{"compound": "amorphous Sn30Al28Zn26Mg16 oxide", "method": "ML-r²SCAN+rVV10", "remark": "a learned potential made the glass", "Young's modulus of elasticity [GPa]": 126}
{"compound": "amorphous As28Ba72", "method": "ML-r²SCAN+rVV10", "remark": "a learned potential made the glass", "Young's modulus of elasticity [GPa]": 20.7}
{"compound": "amorphous Sb25Ag9Se56Te10", "method": "ML-r²SCAN+rVV10", "remark": "a learned potential made the glass", "Young's modulus of elasticity [GPa]": 22.4}
{"compound": "amorphous (Bi2O3)0.29(MgO)0.413(SiO2)0.297", "method": "ML-r²SCAN+rVV10", "remark": "a learned potential made the glass", "Young's modulus of elasticity [GPa]": 68}